Q: What does ML-r²SCAN+rVV10 with HSE06 band edges give for Bi(0001) bonded to Hf-terminated orthorhombic perovskite-structured SrHfO3(010)?
A: The electron Schottky barrier is 3.12 eV.

Q: What does ML-r²SCAN+rVV10 give for the (31-1) face of Ir2GaAs (space group P21/c)?
A: The electron work function is 4.92 eV.